{"formula": "ScZn12 on Si(111), with segregated Mo", "xc": "ML-DFT-r2SCAN", "areal energy density of the interface [J m-2]": 0.76}
{"formula": "In₂AsP (001)–AuPb₂ interface", "xc": "ML-DFT-r2SCAN", "areal energy density of the interface [J m-2]": 0.57}
{"formula": "ZnO (0001̄)–ZrPt₃ interface", "xc": "ML-DFT-r2SCAN", "areal energy density of the interface [J m-2]": 0.36}
{"formula": "InGaP₂ (001)–MoSi₂ interface", "xc": "ML-DFT-r2SCAN", "areal energy density of the interface [J m-2]": 1.72}
{"formula": "YAg on Ge(001)", "xc": "ML-DFT-r2SCAN", "areal energy density of the interface [J m-2]": -1.18}
{"formula": "Ge (110)–ZrRh₃ interface", "xc": "ML-DFT-r2SCAN", "areal energy density of the interface [J m-2]": -0.04}
{"formula": "GdSi on GaAs(001)", "xc": "ML-DFT-r2SCAN", "areal energy density of the interface [J m-2]": -0.59}
{"formula": "GaN (0001)–PdCoO₂ interface", "xc": "ML-DFT-r2SCAN", "areal energy density of the interface [J m-2]": -1.58}
{"formula": "N-terminated diamond (001)–CaAl₂ interface", "xc": "ML-DFT-r2SCAN", "areal energy density of the interface [J m-2]": 1.91}
{"formula": "LaSe on Si(001)", "xc": "ML-DFT-r2SCAN", "areal energy density of the interface [J m-2]": 0.87}
{"formula": "ZnO (0001)–LaGe interface", "xc": "ML-DFT-r2SCAN", "areal energy density of the interface [J m-2]": -4.03}
{"formula": "3C-SiC (110)–ZrCr₂ interface", "xc": "ML-DFT-r2SCAN", "areal energy density of the interface [J m-2]": 1.53}
{"formula": "GaN (0001)–NbN interface", "xc": "ML-DFT-r2SCAN", "areal energy density of the interface [J m-2]": 0.01}
{"formula": "AlAs (110)–Re₃B interface", "xc": "ML-DFT-r2SCAN", "areal energy density of the interface [J m-2]": 1.97}
{"formula": "ZrOs2 on GaP(110)", "xc": "ML-DFT-r2SCAN", "areal energy density of the interface [J m-2]": 0.46}
{"formula": "Lu3Si5 on AlN(10-10)", "xc": "ML-DFT-r2SCAN", "areal energy density of the interface [J m-2]": 1.34}
{"formula": "4H-SiC (0001̄)–YAg interface", "xc": "ML-DFT-r2SCAN", "areal energy density of the interface [J m-2]": 1.26}
{"formula": "CdTe (001)–LaZn₄ interface", "xc": "ML-DFT-r2SCAN", "areal energy density of the interface [J m-2]": -0.39}
{"formula": "K on α-Ga2O3(0001)", "xc": "ML-DFT-r2SCAN", "areal energy density of the interface [J m-2]": -1.03}
{"formula": "Ge (111)–HfSn interface", "xc": "ML-DFT-r2SCAN", "areal energy density of the interface [J m-2]": 0.23}
{"formula": "c-BN (110)–Ti₅Sn₃ interface", "xc": "ML-DFT-r2SCAN", "areal energy density of the interface [J m-2]": 2.52}
{"formula": "Rh2P on 4H-SiC(000-1)", "xc": "ML-DFT-r2SCAN", "areal energy density of the interface [J m-2]": 1.47}
{"formula": "AlN (0001)–ScPd₂Ga interface", "xc": "ML-DFT-r2SCAN", "areal energy density of the interface [J m-2]": 1.50}
{"formula": "O-terminated diamond (001)–Ti₃Pt₅ interface", "xc": "ML-DFT-r2SCAN", "areal energy density of the interface [J m-2]": -3.25}
{"formula": "AlN (101̄0)–ScGe interface", "xc": "ML-DFT-r2SCAN", "areal energy density of the interface [J m-2]": 1.62}
{"formula": "AlP (110)–Zr₃Si₂ interface", "xc": "ML-DFT-r2SCAN", "areal energy density of the interface [J m-2]": 0.69}
{"formula": "PdIn on GaAs(110)", "xc": "ML-DFT-r2SCAN", "areal energy density of the interface [J m-2]": 0.87}
{"formula": "AlGaN₂ (0001)–Nb₃In interface", "xc": "ML-DFT-r2SCAN", "areal energy density of the interface [J m-2]": 0.34}
{"formula": "SiGe (001)–Y₃Si₅ interface", "xc": "ML-DFT-r2SCAN", "areal energy density of the interface [J m-2]": 0.73}
{"formula": "Be on β-Ga2O3(100)", "xc": "ML-DFT-r2SCAN", "areal energy density of the interface [J m-2]": -3.52}
{"formula": "4H-SiC (0001̄)–FeGe interface", "xc": "ML-DFT-r2SCAN", "areal energy density of the interface [J m-2]": 2.22}
{"formula": "In₂AsP (110)–W₂B interface", "xc": "ML-DFT-r2SCAN", "areal energy density of the interface [J m-2]": 1.87}